Task: estimate the ML-r²SCAN and HSE06 result for AgScCl₄ (space group I4₁/a).
Answer: static dielectric constant 7.6

Q: What does ML-DD-RSH-CAM give for V_Ag in Ag₂CdGeTe₄ (space group I-42m) (remark: further charges may be stable)?
A: The transition level above valence band (0/-1) is 0.03 eV.

Task: estimate the ML-HSE06 result for Gaᵢ in CsBH₄ (space group P4₂/nmc) (remark: further charges may be stable).
Answer: transition level above valence band (+1/0) 4.99 eV

Q: What does ML-r²SCAN on a learned potential's paths give for O vacancy hopping in Sr₃Nb₃MoO₁₁ (space group P1) (path: the easiest)?
A: The migration barrier is 1.48 eV.